Learned estimates of DFT results for known or invented materials (not first-principles results):

According to ML-r²SCAN+rVV10, a spinel MgIn2Se4(100) slab has a surface energy of 0.5 J m⁻².